Values estimated by a neural network (not first-principles results).

| Crystal | Space group | Method | Result |
|---|---|---|---|
| TaCoPPd | F-43m | ML-r2SCAN meta-GGA | spin polarisation at the Fermi level 25 % |
| Ca2V2O7 (100) [P-1]/Ba2ZnBi2 (010) [Ibam] heterointerface | - | ML-r2SCAN+rVV10 with HSE06 band edges | CBO (Ca2V2O7 − Ba2ZnBi2) -0.06 eV |
| Hf3MgScGaGe4B4 | P1 | ML-r2SCAN meta-GGA | atomic volume 14.8 Å3/atom |
| Sr10Li2Ag3Sb15 | R32 | ML-r2SCAN+rVV10 | Debye temperature 214 K |